{"formula": "glassy Y0.85Si0.15O1.57", "xc": "ML-r2SCAN+rVV10", "remark": "a learned potential made the glass", "density [g/cm³]": 4.84}
{"formula": "monoclinic Ba2Ra6Zn5Si6O25", "sg": "C2/c", "xc": "ML-r2SCAN", "static permittivity": 12.7}
{"formula": "Li2WO4", "sg": "P-1", "case": "(2-10) surface, from the bulk band edges", "xc": "ML-r2SCAN", "ionization potential [eV]": 7.69}
{"formula": "Ta3Sc/a-HfO2 stack", "xc": "ML-r2SCAN", "remark": "a learned potential made the glass; this method failed a lab check", "effective work function [eV]": 3.48}
{"formula": "Zr4NiBi2", "sg": "I4/mcm", "case": "neutral Bi vacancy, Bi-rich", "xc": "ML-r2SCAN", "defect formation energy [eV]": 3.40}
{"formula": "monoclinic NbWReS6", "sg": "P2_1/m", "case": "neutral vacant S site (VS), S-rich", "xc": "ML-r2SCAN", "defect formation energy [eV]": 2.90}
{"formula": "Si(110) contacted by HfSn", "xc": "ML-r2SCAN with HSE06 band edges", "remark": "this method failed a lab check", "electron barrier [eV]": 0.32}
{"formula": "C14H14CuN4O6", "sg": "P-1", "xc": "ML-r2SCAN+rVV10", "hole mass [m_e]": 20.5}
{"formula": "amorphous Fe64Te19P17", "xc": "ML-r2SCAN", "remark": "a learned potential made the glass", "formation energy [eV/atom]": 0.01}
{"formula": "tetragonal PbTiO3", "sg": "I4/m", "xc": "ML-r2SCAN", "mean lattice thermal conductivity with one isotope of each element at 300 K by the Boltzmann equation in r2SCAN [W/(m K)]": 1.68}
{"formula": "cubic MgO(100)/trigonal MgBr2(0001) heterostructure", "xc": "ML-r2SCAN+rVV10 with HSE06 band edges", "valence offset (film less substrate) [eV]": 1.76}
{"formula": "tetragonal LaRuGeAl2", "sg": "I4mm", "xc": "ML-r2SCAN", "shear modulus [GPa]": 50}